Estimated by a model fitted to DFT

Im-3m Na(111) on Fd-3m YRh2(110)
functional: estimated r²SCAN+rVV10
work of separation (WoS): 1.45 J/m^2

Pmmn RuB2(110) on C2/m Ni3Sn4(100)
functional: estimated r²SCAN+rVV10
work of separation (WoS): 3.57 J/m^2

TbMg(100) [Pm-3m] grown on La3TaO7(001) [Cmcm]
functional: estimated r²SCAN+rVV10
remark: this method failed a lab check: work of separation
work of separation (WoS): 2.08 J/m^2

Ru(10-10) [P6_3/mmc] grown on CrB(010) [Cmcm]
functional: estimated r²SCAN+rVV10
work of separation (WoS): 5.54 J/m^2

TlF(100) [Pbcm] grown on ZnO(10-10) [P6_3mc]
functional: estimated r²SCAN+rVV10
work of separation (WoS): 0.58 J/m^2

Pm-3m Ca3SnO(110) on I-42d MgGeP2(110)
functional: estimated r²SCAN+rVV10
work of separation (WoS): 1.28 J/m^2

Pm-3m FeNi3(111) on P63/mmc Ru(0001)
functional: estimated r²SCAN+rVV10
work of separation (WoS): 4.76 J/m^2

Hf(10-11) [P6_3/mmc] grown on GeTe(110) [Fm-3m]
functional: estimated r²SCAN+rVV10
remark: this method failed a lab check: work of separation
work of separation (WoS): 2.35 J/m^2

ZrW2(100) [Fd-3m] grown on FePt(100) [P4/mmm]
functional: estimated r²SCAN+rVV10
work of separation (WoS): 5.1 J/m^2

Fd-3m LiZn(111) on Fm-3m NbC(100)
functional: estimated r²SCAN+rVV10
work of separation (WoS): 1.53 J/m^2

PrMg(100) [Pm-3m] grown on Zn2V2O7(110) [C2/m]
functional: estimated r²SCAN+rVV10
remark: this method failed a lab check: work of separation
work of separation (WoS): 3.3 J/m^2

Imm2 Cu2GeTe3(101) on Cmcm Hf3AlN(001)
functional: estimated r²SCAN+rVV10
work of separation (WoS): 2.17 J/m^2

MnAs(10-10) [P6_3/mmc] grown on HgF2(110) [Fm-3m]
functional: estimated r²SCAN+rVV10
remark: this method failed a lab check: work of separation
work of separation (WoS): 2.19 J/m^2

Pm-3m CuAu3(100) on Pnnm CrB4(100)
functional: estimated r²SCAN+rVV10
work of separation (WoS): 3.42 J/m^2

TiSi(110)/Ce(001) interface
functional: estimated r²SCAN+rVV10
remark: this method has passed no lab check, and failed one on pairs that react
interfacial cleavage energy: 2.46 J/m^2

LaCuO3(10-14) [R-3c] grown on KMgH3(110) [Pm-3m]
functional: estimated r²SCAN+rVV10
remark: this method failed a lab check: work of separation
work of separation (WoS): 2.76 J/m^2

LaPt2(111) [Fd-3m] grown on SrCaGe(001) [Pnma]
functional: estimated r²SCAN+rVV10
remark: this method failed a lab check: work of separation
work of separation (WoS): 1.8 J/m^2

Ta3AlC2(0001) [P6_3/mmc] grown on CsICl2(10-11) [R-3m]
functional: estimated r²SCAN+rVV10
remark: this method failed a lab check: work of separation
work of separation (WoS): 2.11 J/m^2

ZnWO4(010) [P2/c] grown on CuGaO2(01-12) [R-3m]
functional: estimated r²SCAN+rVV10
work of separation (WoS): 0.59 J/m^2

WC(11-20) [P-6m2] grown on NiS(11-20) [R3m]
functional: estimated r²SCAN+rVV10
work of separation (WoS): 2.8 J/m^2

MgAg(110) [Pm-3m] grown on P(010) [Cmce]
functional: estimated r²SCAN+rVV10
remark: this method failed a lab check: work of separation
work of separation (WoS): 1.02 J/m^2

PtSn(10-11) [P6_3/mmc] grown on SiTe2(10-10) [P-3m1]
functional: estimated r²SCAN+rVV10
work of separation (WoS): 1.63 J/m^2

Zr(0001) [P6_3/mmc] grown on TaSi2(0001) [P6_422]
functional: estimated r²SCAN+rVV10
work of separation (WoS): 4.38 J/m^2

Ta(100) [Im-3m] grown on NiSi3P4(100) [I-42m]
functional: estimated r²SCAN+rVV10
remark: this method failed a lab check: work of separation
work of separation (WoS): 4.12 J/m^2